Surrogate-model predictions for real and hypothetical materials (not calculations)

LaPb3/Si(110) metal-semiconductor junction by ML-r²SCAN => interface energy 0.63 J m-2